Machine-learning estimates, not calculations

| Formula | Symmetry | Case | Functional | Result |
|---|---|---|---|---|
| monoclinic HfO2 | P21/c | nearest-neighbor pair of Mn replacing a Hf atom and substitutional As on the Hf sublattice | estimated HSE06 | binding energy of the neutral pair 2.11 eV |
| 4H-SiC | P63mc | extra O atom between lattice sites and one Sn atom in place of a host C atom on neighbouring sites | surrogate HSE06 | binding energy (positive if they attract) (Sn_C(+1) + O_i(0) → Sn_C–O_i(+1)) 0.78 eV |
| β-Ga2O3 | - | Mg substituting for Ga next to Sc at a Ga site | ML-predicted HSE06 | binding energy with the Fermi level at mid-gap 0.04 eV |